Estimates for ideal, clean interfaces

orthorhombic NbB (010) on a cubic AlP (110) substrate / ML-estimated r²SCAN+rVV10 (remark: this method failed a lab check: work of separation) / work per unit area to separate the interface into two free surfaces 2.86 J/m2
orthorhombic As$_2$SO$_6$ (001) on a wurtzite-derived Mg$_2$PN$_3$ (100) substrate / ML-estimated r²SCAN+rVV10 / work per unit area to separate the interface into two free surfaces 0.65 J/m2
Y (0001) coating on NiSi$_2$ (110) / ML-estimated r²SCAN+rVV10 (remark: this method has passed no lab check, and failed one on pairs that react) / reversible work per unit area to separate the interface into two free surfaces 3.23 J/m2
Ce (001) coating on NbC (110) / ML-estimated r²SCAN+rVV10 (remark: this method has passed no lab check, and failed one on pairs that react) / reversible work per unit area to separate the interface into two free surfaces 4.07 J/m2
Sn (100) coating on BeAl$_2$O$_4$ (100) / ML-estimated r²SCAN+rVV10 (remark: this method failed a lab check: a work of adhesion's change between two substrates) / reversible work per unit area to separate the interface into two free surfaces 0.94 J/m2
α-Pt$_2$Si (100) on a TaN (11-20) [P-6m2] substrate / ML-estimated r²SCAN+rVV10 / work per unit area to separate the interface into two free surfaces 3.18 J/m2
fcc Co (111) on a rhombohedral RbTmS$_2$ (10-11) substrate / ML-estimated r²SCAN+rVV10 (remark: this method failed a lab check: work of separation) / work per unit area to separate the interface into two free surfaces 1.12 J/m2
L12 Ni$_3$Si (111) on a rhombohedral In$_6$WO$_{12}$ (0001) substrate / ML-estimated r²SCAN+rVV10 (remark: this method failed a lab check: work of separation) / work per unit area to separate the interface into two free surfaces 1.3 J/m2